Machine-learning estimates, not calculations

## film of cubic Nb(100) on rhombohedral Ba2PCl(10-14)
ML-predicted r2SCAN+rVV10 results
remark: this method failed a lab check: work of separation
work of interfacial separation: 1.47 J/m^2

## film of rhombohedral SrCN2(01-12) on trigonal La2O2Se(0001)
ML-predicted r2SCAN+rVV10 results
work of interfacial separation: 0.84 J/m^2

## film of cubic YPt2(110) on cubic Cu(111)
ML-predicted r2SCAN+rVV10 results
work of interfacial separation: 3.15 J/m^2

## film of cubic Co2FeAl(100) on cubic NaI(100)
ML-predicted r2SCAN+rVV10 results
remark: this method failed a lab check: work of separation
work of interfacial separation: 0.79 J/m^2

## interface between Ir(001) and anti-CdI2-structured Ta2C(0001)
ML-predicted r2SCAN+rVV10 results
remark: this method has passed no lab check, and failed one on pairs that react
work of separation (WoS): 7.35 J/m^2

## film of cubic Ir2P(110) on rhombohedral KDyS2(10-14)
ML-predicted r2SCAN+rVV10 results
remark: this method failed a lab check: work of separation
work of interfacial separation: 1.35 J/m^2

## interface between Ir(001) and Y-terminated aluminium diboride-structured YB2(11−21)
ML-predicted r2SCAN+rVV10 results
remark: this method has passed no lab check, and failed one on pairs that react
work of separation (WoS): 4.04 J/m^2

## Ca(001) on Al-ended Ta2AlC(0001) (211 MAX structure)
ML-predicted r2SCAN+rVV10 results
remark: this method has passed no lab check, and failed one on pairs that react
work of separation (WoS): 1.83 J/m^2